Values estimated by a neural network (not simulated directly):

We ran ML-r2SCAN on Sr₂MgSi₄Ga₃ (space group P-4m2) and found that its absorptive part ε2 of the complex permittivity for 633 nm light is 19.7. When PdCu₂₁Fe₂Mg₆ (space group Ama2) is calculated with ML-r2SCAN, the absorptive part ε2 of the complex permittivity for 633 nm light is 15.1. When BiAl₁₄Si (space group P-1) is calculated with ML-r2SCAN, the absorptive part ε2 of the complex permittivity for 633 nm light is 29.9. When Ga₈Al₃MnSr₃ (space group R3m) is calculated with ML-r2SCAN, the absorptive part ε2 of the complex permittivity for 633 nm light is 25.6. When Hf₁₅Ag (space group Cmmm) is calculated with ML-r2SCAN, the absorptive part ε2 of the complex permittivity for 633 nm light is 19.9. We ran ML-r2SCAN on Y6VAs2Se3 (space group C2/m) and found that its absorptive part ε2 of the complex permittivity for 633 nm light is 7.4. When Pt₁₁Ga₁₄Sc₆N₉ (space group R-3m) is calculated with ML-r2SCAN, the absorptive part ε2 of the complex permittivity for 633 nm light is 11.6. We ran ML-r2SCAN on Ag₄Zn₂Sr₃ (space group C2/m) and found that its absorptive part ε2 of the complex permittivity for 633 nm light is 11.9. When InPtRu₂ (space group P4mm) is calculated with ML-r2SCAN, the absorptive part ε2 of the complex permittivity for 633 nm light is 37.2. We ran ML-r2SCAN on SnZnLaCa (space group F-43m) and found that its absorptive part ε2 of the complex permittivity for 633 nm light is 21.5. We ran ML-r2SCAN on GaAg₃ (space group Pm-3n) and found that its absorptive part ε2 of the complex permittivity for 633 nm light is 28.5. When Al₅Hf₂Ca (space group Pbam) is calculated with ML-r2SCAN, the absorptive part ε2 of the complex permittivity for 633 nm light is 21.0. When Sn₃IrRu₂Mg₃ (space group P-62m) is calculated with ML-r2SCAN, the absorptive part ε2 of the complex permittivity for 633 nm light is 13.6. When Ag₄Cu₂Y₃ (space group C2/m) is calculated with ML-r2SCAN, the absorptive part ε2 of the complex permittivity for 633 nm light is 8.4. We ran ML-r2SCAN on Hf2AgGa3 (space group Cm) and found that its absorptive part ε2 of the complex permittivity for 633 nm light is 19.4. We ran ML-r2SCAN on PdLa₃Si₃ (space group C2/m) and found that its absorptive part ε2 of the complex permittivity for 633 nm light is 17.4. We ran ML-r2SCAN on La3Mg3BiGa2 (space group P-62m) and found that its absorptive part ε2 of the complex permittivity for 633 nm light is 25.4. When Ni₂TiSc₂ (space group Immm) is calculated with ML-r2SCAN, the absorptive part ε2 of the complex permittivity for 633 nm light is 19.2. We ran ML-r2SCAN on Ga₂PaY₅ (space group Pbam) and found that its absorptive part ε2 of the complex permittivity for 633 nm light is 19.1. When CuAu6In (space group P4/mmm) is calculated with ML-r2SCAN, the absorptive part ε2 of the complex permittivity for 633 nm light is 5.9. We ran ML-r2SCAN on Pt6CdAs (space group P4/mmm) and found that its absorptive part ε2 of the complex permittivity for 633 nm light is 39.1. When PdCuSb₄ (space group P2₁/c) is calculated with ML-r2SCAN, the absorptive part ε2 of the complex permittivity for 633 nm light is 34.8. When Au₃Ba₂Sb (space group Fmmm) is calculated with ML-r2SCAN, the absorptive part ε2 of the complex permittivity for 633 nm light is 13.3. We ran ML-r2SCAN on Pt₂₉Ir₇Cu₇La₇ (space group P4mm) and found that its absorptive part ε2 of the complex permittivity for 633 nm light is 25.0.